Values estimated by a neural network for real and hypothetical materials (not simulated directly)

At the ML-HSE06 hybrid DFT level, the point defect V_F in TiPb2F8 in #12 (remark: further charges may be stable) shows a (+1/0) thermodynamic transition level above the valence band edge of 3.55 eV.
According to ML-HSE06 hybrid DFT, the point defect V_O in monopotassium phosphoramidate (KPO3NH3) in #173 (remark: further charges may be stable) has a (+1/0) thermodynamic transition level above the valence band edge of 2.46 eV.
According to ML-r2SCAN with HSE06 band edges, Al on Zn's site in Ba2ZnSi2O7 in C2/c (remark: further charges may be stable) has a (+1/0) thermodynamic transition level above the valence band edge of 5.50 eV.
According to ML-HSE06 hybrid DFT, Al on Zn's site in Mg3ZnO4 in Pm-3m (remark: further charges may be stable) has a (+1/0) thermodynamic transition level above the valence band edge of 4.17 eV.